However they are worded, all statements below give machine-learned estimates of the named method's results, not calculations or measurements. Some random noise has been added.

As for a layer of Mo(110) on a substrate of rhombohedral perovskite-type LaAlO3(10-10) with an amount of B equivalent to 0.60 ML sandwiched between them (remark: not checked against measurements), the work of separation (relaxed separated slabs minus the joined interface, per unit area, with the impurity on its preferred side) with surrogate r2SCAN comes out at 0.9 J/m².
Surrogate r2SCAN | the Sn(100)-on-CoSi2(111) (fluorite structure) interface carrying O at 4.1 atoms per nm² (remark: not checked against measurements) | separation energy per unit area (after relaxation, impurity kept on the side that minimizes the energy) | 1.17 J/m²
Surrogate HSE06 | silicon containing an interstitial Cl atom and one Au atom in an interstitial position as nearest neighbours | pair binding energy (energy of the isolated neutral defects minus that of the neutral pair) | 1.2 eV
The surrogate HSE06 defect-defect binding energy for the nearest-neighbour configuration of Cd on the Hf sublattice and F on the O sublattice in monoclinic HfO2 (remark: all defects neutral) is about 5.61 eV.
Density functional theory with surrogate r2SCAN puts the segregation energy (dopant energy at the best interface site minus that inside the semiconductor) for one Mn atom in an interstitial position at the interface of Si3Ge(001) with an overlayer of amorphous Ga2O3 (remark: an idealized interface; a learned potential made the glass) at -0.11 eV.
With exchange and correlation described by surrogate r2SCAN+rVV10, the relaxed work of adhesion for Ga(010)/fluorite-type NiSi2(110) with 5.9e14 O atoms per square centimetre between film and substrate (remark: this method has passed no lab check, and failed one on pairs that react) is 1.4 J/m2.
The separation energy per unit area (after relaxation, impurity kept on the side that minimizes the energy) for a layer of Al3Sc(111) on a substrate of HfSi(210) (FeB structure) with B at 3.8 atoms per nm² sandwiched between them (remark: this method has passed no lab check, and failed one on pairs that react), according to surrogate r2SCAN+rVV10, is 2.9 J/m².
